* W14H14Zn2I2N4 (#2): ML-r²SCAN+rVV10 elastic constant (C44) 29 GPa
* YZrPt2 (P21/m): ML-r2SCAN meta-GGA elastic constant (C44) 51 GPa
* LaFe2SnGe6 (P-6): ML-r2SCAN meta-GGA elastic constant (C44) 51 GPa
* Sm-Pt-Sn compound SmPtSn (#189): ML-r2SCAN meta-GGA elastic constant (C44) 64 GPa
* Zr-Hf-Cu compound ZrHfCu (#129): ML-r2SCAN meta-GGA elastic constant (C44) 63 GPa
* CrPYS3 (#12): ML-r²SCAN+rVV10 elastic constant (C44) 22 GPa
* BaCo(MoO4)2 (#148): ML-r²SCAN+U elastic constant (C44) 27 GPa
* Sc12Ge3Pd3Ru4N2 (#187): ML-r2SCAN meta-GGA elastic constant (C44) 49 GPa